sodium lithium tungsten oxide (NaLi3WO5) (P-1), (0 1 0) slab
functional: ML-r2SCAN+U
ionization energy: 5.48 eV

cesium zinc antimonide (Cs4ZnSb2) (R-3m), (10-17) slab
functional: ML-r2SCAN+rVV10
ionization energy: 2.39 eV

tungsten terbium chloride (W2TbCl6) (Cmce), (1 0 0) slab
functional: ML-r2SCAN+rVV10
remark: 4f levels left out
ionization energy: 6.51 eV

C10H14N8O2(0 0 1) (P-1)
functional: ML-r2SCAN+rVV10
ionization energy: 5.75 eV

cesium hafnium lead oxide (Cs2HfPbO4) (P2/c), (1 0 -1) slab
functional: ML-r2SCAN+rVV10
ionization energy: 3.62 eV

cadmium hafnium oxide (Cd2Hf3O8) (C2/m), (3 1 -1) slab
functional: ML-r2SCAN
ionization energy: 6.85 eV

MgGaBO4(1 1 -1) (C2/c)
functional: ML-r2SCAN
ionization energy: 6.37 eV

CdBAlAs2Se (P3m1), (0001) surface
functional: ML-r2SCAN
ionization energy: 5.19 eV

LaBiP4O12F2 (Pnma), (121) surface
functional: ML-r2SCAN+rVV10
ionization energy: 7.52 eV

Cu3VTe2S2 (Cmm2), (110) surface
functional: ML-r2SCAN+rVV10
ionization energy: 4.46 eV

cadmium gallium oxide (Cd5Ga6O14) (C222_1), (1 1 0) slab
functional: ML-r2SCAN
ionization energy: 6.45 eV

lithium indium sulfide (LiInS2) (R-3m), (0001) slab
functional: ML-r2SCAN+rVV10
ionization energy: 4.79 eV

zinc beryllium telluride (Zn3BeTe4) (R3m), (11-20) slab
functional: ML-r2SCAN
ionization energy: 5.44 eV

Cd3Co2SiSe4S4(1 0 1) (P-42_1c)
functional: ML-r2SCAN
ionization energy: 5.72 eV

Cs2HgF4 (I4/mmm), (001) surface
functional: ML-r2SCAN
ionization energy: 5.12 eV